Estimated by a model fitted to DFT

surrogate r²SCAN+rVV10 gives CuZn(110) on YSi(010) (CrB structure) (remark: this method has passed no lab check, and failed one on pairs that react) an interfacial work of separation of 2.18 J/m^2.
surrogate r²SCAN+rVV10 gives Fm-3m ScS(100) on Pm-3m SrMnO3(110) (remark: this method failed a lab check: work of separation) an interfacial work of separation of 2.04 J/m^2.